Estimates, from a fitted model

# ML-estimated formation energy [eV/atom]; ML-estimated indentation hardness [GPa]; ML-estimated bulk modulus K [GPa]; ML-estimated Debye temperature [kelvins]; ML-estimated melting temperature T_m [K]
H3Pd | 0.07 2.47 70 324 610
RbC | 0.00 1.12 17 163 869
Ag3TeO3N | -0.22 1.97 44 159 760
rubidium zirconate | -2.76 2.95 51 277 1480
Sr10Ge3Cl2O9 | -2.70 4.15 59 324 1781
LaIr | -0.65 2.94 100 165 1787
FeSb2Se4 | -0.30 1.26 32 176 876
Rb2Si4O9 | -2.99 8.0 90 540 1456
HoIO | -3.01 3.14 41 203 1753
RbH2BrO | -1.41 0.52 15 178 558
Bi3Ir (No. 136) | -0.12 2.16 76 146 946
CrSnSe4 | -0.52 2.15 39 203 1061
La5Pd3 | -0.68 2.01 49 148 1113
La0.201Ir0.469S2 | -0.75 5.6 73 312 1384
As3Pd8 | -0.41 3.41 150 211 1212
GaNiS | -0.61 4.52 90 362 1161
Fe9.04Mo3.96 | 0.00 10.9 230 468 1703
As6Se11 | -0.13 0.453 16 170 645
Cu2TiO4 | -1.87 6.5 110 451 1539
Hf2Co | -0.35 6.5 110 210 1540
Cr2S5Cl2 | -0.79 2.62 28 269 864
Ag3SbS4 (No. 31) | -0.17 1.15 41 180 908
YRu | -0.36 2.23 120 284 1854
K3SiAsCO4 | -1.87 2.51 27 294 1011
CeSi2O6 | -3.31 9.7 90 470 1592
Co5Ge3 | -0.20 6.7 180 403 1326
KBa2Gd4ReO12 | -3.12 6.1 110 338 1957
PrB3F12 (No. 226) | -3.42 3.38 34 308 603
K7Se | -0.43 0.150 4.8 108 486
OsAu | 0.37 2.86 260 276 1853
PH8N4Br (No. 60) | -0.37 0.95 16 286 476
Gd4.36RhMg0.64 | -0.38 1.92 49 179 1172